{"compound": "C2/m Ni3Sn4(001) on P6/mmm HfB2(10-11)", "method": "ML-r2SCAN+rVV10", "work function difference (Ni3Sn4 minus HfB2) [eV]": 0.07}
{"compound": "cubic SmHO", "space_group": "F-43m", "system": "at a temperature of 300 K", "method": "ML-r²SCAN", "Γ_4ph as a percentage of Γ_total for heat-carrying phonons": 4.29}
{"compound": "body-centered cubic nickel", "system": "neutral single vacancy, under nickel-rich conditions", "method": "ML-r²SCAN", "unrelaxed formation energy E_f [eV]": 1.61}
{"compound": "triclinic KMgSiF7", "space_group": "P1", "system": "at a temperature of 300 K", "method": "ML-r²SCAN", "90% quantile of the κL-weighted phonon frequency distribution [1/cm]": 405}